- InTaO2 in P-6m2: ML-r²SCAN+rVV10 formation energy -2.09 eV per atom
- tetragonal Ni$_{4}$Fe$_{7}$Zn$_{4}$La$_{12}$ in P4/mmm, No. 123: ML-r2SCAN formation energy -0.06 eV per atom
- triclinic Au$_{2}$Ni$_{3}$ in P$\bar{1}$, No. 2: ML-r2SCAN formation energy 0.10 eV per atom
- triclinic HfTe$_{8}$Cl$_{6}$ in P$\bar{1}$, No. 2: ML-r²SCAN+rVV10 formation energy -0.87 eV per atom
- monoclinic PrNa$_{2}$IO$_{6}$ in P2$_{1}$/c, No. 14: ML-r2SCAN formation energy -1.81 eV per atom
- monoclinic PtRu$_{3}$La in P2$_{1}$/m, No. 11: ML-r2SCAN formation energy -0.26 eV per atom
- monoclinic GaScTe$_{2}$S in P2/m, No. 10: ML-r²SCAN+rVV10 formation energy -1.12 eV per atom
- Be2Ti5CaBaO14 in Pmm2: ML-PBEsol formation energy -3.11 eV per atom
- SrMg3W3Br2N7 in P-1: ML-r2SCAN formation energy -0.99 eV per atom
- hexagonal Ga$_{12}$Mn$_{21}$PuSi$_{2}$ in P6$_{3}$/mmc, No. 194: ML-r2SCAN formation energy -0.20 eV per atom
- Y7HfGeW7O32 in P1: ML-HSE06+D3 formation energy -2.80 eV per atom
- Cu6Mg5In in Cmmm: ML-r2SCAN formation energy -0.09 eV per atom
- triclinic AgTeI$_{7}$ in P$\bar{1}$, No. 2: ML-r2SCAN formation energy -0.13 eV per atom
- orthorhombic Sn$_{8}$Pd$_{3}$In$_{3}$ in Immm, No. 71: ML-r2SCAN formation energy -0.12 eV per atom
- Hf8Zr4In2Re3Rh2 in Cm: ML-r2SCAN formation energy -0.43 eV per atom
- monoclinic Pd$_{3}$SnCoZr$_{3}$ in C2, No. 5: ML-r2SCAN formation energy -0.60 eV per atom